Machine-learning estimates, not calculations

ML-DFT-HSE06 predicts that V_Si–Li_i in 4H-SiC (P6_3mc) has a binding energy Eb (EF = Ev + Eg/2, energy released on pairing) of 2.49 eV.